Estimated by a model fitted to DFT

Calculations on P213 ZrOS(110) on Pnma CaSnO3(001) with estimated r2SCAN+rVV10 yield a work per unit area to separate the interface into two free surfaces of 1.74 J m⁻².

Calculations on Pm-3m TbMg(100) on P63/mmc Ti(10-11) with estimated r2SCAN+rVV10 yield a work per unit area to separate the interface into two free surfaces of 2.85 J m⁻².

Calculations on the CoAl(110)/rutile-structured SiO$_2$(100) interface with estimated r2SCAN+rVV10 (remark: this method failed a lab check: a work of adhesion's change between two substrates) yield a reversible work per unit area to separate the interface into two free surfaces of 0.44 J m⁻².

Calculations on the Pnma TiSi(001)/P2/c GdTaO$_4$(11$\bar{1}$) interface with estimated r2SCAN+rVV10 (remark: this method failed a lab check: work of separation) yield a work per unit area to separate the interface into two free surfaces of 1.41 J m⁻².

With estimated r2SCAN+rVV10, we obtain for Pm-3m NbIr3(100) on P-3m1 Ta2C(0001) a work per unit area to separate the interface into two free surfaces of 6.98 J m⁻².

Calculations on the Pm$\bar{3}$m VRh$_3$(110)/Fm$\bar{3}$m BaO(100) interface with estimated r2SCAN+rVV10 (remark: this method failed a lab check: work of separation) yield a work per unit area to separate the interface into two free surfaces of 1.91 J m⁻².

With estimated r2SCAN+rVV10, we obtain for the Fm$\bar{3}$m NiSi$_2$(110)/R$\bar{3}$c IrF$_3$(01$\bar{1}$2) interface (remark: this method failed a lab check: work of separation) a work per unit area to separate the interface into two free surfaces of 1.38 J m⁻².

With estimated r2SCAN+rVV10, we obtain for the Tl(0001)/Mo$_2$N(001) interface (remark: this method has passed no lab check, and failed one on pairs that react) a reversible work per unit area to separate the interface into two free surfaces of 1.61 J m⁻².

With estimated r2SCAN+rVV10, we obtain for the Pm$\bar{3}$m NbIr$_3$(111)/Cmc2$_1$ Al$_4$CO$_4$(010) interface (remark: this method failed a lab check: work of separation) a work per unit area to separate the interface into two free surfaces of 1.59 J m⁻².

Calculations on the R$\bar{3}$m HgIn(11$\bar{2}$0)/Pn$\bar{3}$m SiC$_2$N$_4$(100) interface with estimated r2SCAN+rVV10 (remark: this method failed a lab check: work of separation) yield a work per unit area to separate the interface into two free surfaces of 1.15 J m⁻².

With estimated r2SCAN+rVV10, we obtain for the P6$_3$/mmc PtSn(10$\bar{1}$0)/Fm$\bar{3}$m Al(100) interface a work per unit area to separate the interface into two free surfaces of 1.97 J m⁻².

With estimated r2SCAN+rVV10, we obtain for the Ba(110)/Ti-terminated Ti$_3$SiC$_2$(0001) interface (remark: this method has passed no lab check, and failed one on pairs that react) a reversible work per unit area to separate the interface into two free surfaces of 1.69 J m⁻².